ML-r²SCAN+rVV10 gives a (110)-oriented surface of GaRbTe2 (space group I-42d) a valence band maximum below the vacuum level of 4.80 eV.
ML-DFT (r2SCAN) gives a (010)-oriented surface of Cs2HfTe3 (space group Cmce) a valence band maximum below the vacuum level of 3.57 eV.
ML-r²SCAN+rVV10 predicts that a (100)-oriented surface of Hg3MgS4 (space group P-43m) has a valence band maximum below the vacuum level of 6.04 eV.
ML-DFT (r2SCAN) predicts that a (10-12)-oriented surface of AuCr2HS4 (space group P-6m2) has a valence band maximum below the vacuum level of 5.56 eV.
ML-DFT (r2SCAN) predicts that a (101)-oriented surface of BeN2Zn2 (space group I4/mmm) has a valence band maximum below the vacuum level of 4.59 eV.
ML-r²SCAN+rVV10 predicts that a (100)-oriented surface of Ag3NbSe4 (space group P-43m) has a valence band maximum below the vacuum level of 4.47 eV.
ML-DFT (r2SCAN) predicts that a (111)-oriented surface of AsNaS2 (space group Fd-3m) has a valence band maximum below the vacuum level of 4.42 eV.
ML-r²SCAN+U predicts that a (001)-oriented surface of F5FeK2 (space group C2/m) has a valence band maximum below the vacuum level of 6.97 eV.
ML-r²SCAN+rVV10 gives a (100)-oriented surface of CdF8Na6 (space group Fm-3m) a valence band maximum below the vacuum level of 6.85 eV.
ML-DFT (r2SCAN) predicts that a (001)-oriented surface of Nb2O5 (niobium pentoxide) (space group P41212) has a valence band maximum below the vacuum level of 8.32 eV.
ML-DFT (r2SCAN) predicts that a (100)-oriented surface of Be8Br3F16La (space group P2) has a valence band maximum below the vacuum level of 7.43 eV.
ML-DFT (r2SCAN) gives a (111)-oriented surface of BeGa2O4 (space group Fddd) a valence band maximum below the vacuum level of 6.55 eV.
ML-r²SCAN+rVV10 predicts that a (100)-oriented surface of Br2Cl4K2PbSn (space group P21/c) has a valence band maximum below the vacuum level of 6.00 eV.
ML-DFT (r2SCAN) predicts that a (10-1)-oriented surface of NaVO2(SO4)·H2O (space group P21/c) has a valence band maximum below the vacuum level of 7.45 eV.
ML-DFT (r2SCAN) gives a (111)-oriented surface of AcLiO8W2 (space group P-1) a valence band maximum below the vacuum level of 7.38 eV.
ML-r²SCAN+D4 predicts that a (001)-oriented surface of IrS6Sb3 (space group P21/m) has a valence band maximum below the vacuum level of 5.47 eV.
ML-r²SCAN+rVV10 gives a (0001)-oriented surface of Bi2CdSe4 (space group R-3m) a valence band maximum below the vacuum level of 6.03 eV.
ML-DFT (r2SCAN) predicts that a (0001)-oriented surface of LiScSe2 (space group R-3m) has a valence band maximum below the vacuum level of 4.25 eV.
ML-DFT (r2SCAN) gives a (010)-oriented surface of Cu4O9P2 (space group P-1) a valence band maximum below the vacuum level of 6.88 eV.
ML-DFT (r2SCAN) predicts that a (110)-oriented surface of CdF2O2Se (space group Cmcm) has a valence band maximum below the vacuum level of 7.66 eV.
ML-DFT (r2SCAN) predicts that a (0001)-oriented surface of LiNdSe2 (space group R-3m) (remark: 4f levels left out) has a valence band maximum below the vacuum level of 4.96 eV.
ML-r²SCAN+U+rVV10 predicts that the (01-1) surface of Cd2B2O5 (space group P-1) has a valence band maximum below the vacuum level of 6.46 eV.
ML-DFT (r2SCAN) predicts that the (010) surface of ScAlO3 (space group Pbca) has a valence band maximum below the vacuum level of 6.60 eV.
ML-r²SCAN+rVV10 gives a (131)-oriented surface of Be8K7Na7P14Zn6 (space group C2/m) a valence band maximum below the vacuum level of 3.41 eV.
ML-DFT (r2SCAN) predicts that a (100)-oriented surface of I2LiNaSe2W3 (space group P-1) has a valence band maximum below the vacuum level of 4.54 eV.
ML-r²SCAN+rVV10 gives a (201)-oriented surface of HfO4Te (space group P42/m) a valence band maximum below the vacuum level of 6.41 eV.
ML-r²SCAN+rVV10 predicts that a (010)-oriented surface of GaPS5Sr2Zn (space group Pmn21) has a valence band maximum below the vacuum level of 5.32 eV.
ML-DFT (r2SCAN) predicts that a (021)-oriented surface of GeN2Ra (space group Cmce) has a valence band maximum below the vacuum level of 2.66 eV.
ML-DFT-PBEsol predicts that a (10-12)-oriented surface of Ge2La6N12O3Sn4 (space group P-31m) has a valence band maximum below the vacuum level of 4.12 eV.
ML-r²SCAN+rVV10 predicts that a (010)-oriented surface of AgBCuGaSe4 (space group Pc) has a valence band maximum below the vacuum level of 5.43 eV.
ML-DFT (r2SCAN) gives a (001)-oriented surface of As4Cs2SiZn3 (space group Ibam) a valence band maximum below the vacuum level of 1.40 eV.
ML-DFT (r2SCAN) predicts that the (20-1) surface of Cu2TiS3 (space group C2/m) has a valence band maximum below the vacuum level of 5.38 eV.